MgRuPtSn (Pmmm); ML-r²SCAN; C_abs/V of a small sphere in water (700–1350 nm) 6.0 μm²/μm³
Ca4RhAu3 (R-3m); ML-r²SCAN; C_abs/V of a small sphere in water (700–1350 nm) 5.2 μm²/μm³